1. CuMn2(PO4)2 in P-1: ML-r2SCAN+U specific heat at constant volume at 298 K 0.611 J/(g K)